Estimates for ideal, clean interfaces

ML-estimated r²SCAN+rVV10 gives the P6₃/mmc Mg (101̄0)/P6₃/mcm Zr₅Si₃ (0001) interface an ideal work of separation (W_sep) of 2 J/m².

ML-estimated r²SCAN+rVV10 gives R-3 Mo3Te4(10-11) on Pnma ZrGe(010) an ideal work of separation (W_sep) of 1.3 J/m².